Machine-learning estimates, not calculations

{"formula": "cubic LaSb(100) on an α-Li2O(111) substrate", "xc": "ML-estimated r2SCAN+rVV10", "remark": "this method failed a lab check: work of separation", "ideal work of separation (W_sep) [J/m2]": 0.35}
{"formula": "cubic CuCl(110) on a monoclinic Gd3BiO3(20-1) substrate", "xc": "ML-estimated r2SCAN+rVV10", "ideal work of separation (W_sep) [J/m2]": 1.6}